orthorhombic YRh3Ge2(010) surface (Imma); ML-DFT (r2SCAN); surface energy: 1.72 J/m2
Fe2GeSi (P4/mmm), (001) surface; ML-DFT (r2SCAN); surface energy: 1.37 J/m2
cubic Hf2IrCu(331) surface (Fm-3m); ML-DFT (r2SCAN); surface energy: 1.88 J/m2
triclinic Cd12As7Te2(001) surface (P1); ML-DFT (r2SCAN); surface energy: 0.35 J/m2